Surrogate-model predictions

{"compound": "CdTe", "space_group": "F-43m", "system": "mobile interstitial Pt, q = 0, zinc-blende", "method": "ML-predicted HSE06", "migration energy [eV]": 0.6}